Update: Gd0.95Ce0.05Ni3 ML-estimated polycrystalline shear modulus is 59 GPa.
Re: ML-estimated band gap of Ag0.9Cu0.1BiSe2 [Fm-3m]
It's 0.8 eV.
As for Si3Co2, its ML-estimated shear modulus is 97 GPa.
RT ML-estimated heat of formation of LaV2BiO8: -2.6 eV per atom